Estimates, from a fitted model

ML-estimated direct gap E_g^d [electronvolts]:
Br3Cs2Na = 6.2
Ag2Hg3Se8Sn2 = 0.9
C2I3 = 1.8
AgTm0.93Sn0.07O2 = 3.8
In0.03Ga0.97S = 2.8
CrMnO3 = 1.9
monoclinic Mn0.93Cr0.07WO4 (P2/c) = 2.5
Cd2Si = 1.1
Cs2Ga5.94Sb0.06Ge3Se14 = 2.4
Ge4O4S3Tb2 = 2.4
As0.47P0.53 = 1.2
PrFeO2.85I0.15 = 2.1
KRbSe = 3.3
HoRbSe3Sr = 3.4
trigonal BiLaO5Si (P31) = 4.4
Ca5Nb3.2Ta0.8O15 = 4.5
CrN4Y3 = 1.3
Ge0.95In0.05Se = 1.1
Al1.02In1.46B0.5Ga1.02P4 = 2.2
Cs2AgSbBr2.3I3.7 = 1.9
ErO3Pr = 6.0
ScMo3O10 = 3.7
orthorhombic BaCuDyS3 (Pnma) = 2.4
Br2.25Cl0.75O = 2.6